# Machine-learning estimates for possibly hypothetical materials (not simulated directly)

We ran ML-r2SCAN meta-GGA on WTa₉ (P4/m) and found that its ε2 at 633 nm is 9.6. We ran ML-r2SCAN meta-GGA on Ni₄ZrHf₂As₄ (Pm) and found that its ε2 at 633 nm is 20.0. We ran ML-r2SCAN meta-GGA on Ir₄Pt₃MgCa₂ (P4̄m2) and found that its ε2 at 633 nm is 26.3. We ran ML-r2SCAN meta-GGA on Mg₃AuPdSc₃ (P6̄) and found that its ε2 at 633 nm is 14.9. When W₃₂SnIn₃ (Cmmm) is calculated with ML-r2SCAN meta-GGA, the ε2 at 633 nm is 27.1. When Cr₈As₂P (P4/n) is calculated with ML-r2SCAN meta-GGA, the ε2 at 633 nm is 20.6. When Ti₄CuGeRh₂ (P6̄m2) is calculated with ML-r2SCAN meta-GGA, the ε2 at 633 nm is 20.2. We ran ML-r2SCAN meta-GGA on Li6La2Au25 (R-3) and found that its ε2 at 633 nm is 10.4.